{"compound": "SrCr2Se4", "space_group": "Pbcm, orthorhombic", "method": "ML-HSE", "estimated least direct gap [eV]": 1.56}